Surrogate-model predictions

Within estimated HSE06, the silver–nitrogen complex (Ag_Hf–N_O) in m-hafnium oxide is found to have a binding energy (positive if they attract) (Ag_Hf(-1) + N_O(+4) → Ag_Hf–N_O(+3)) of 3.15 eV.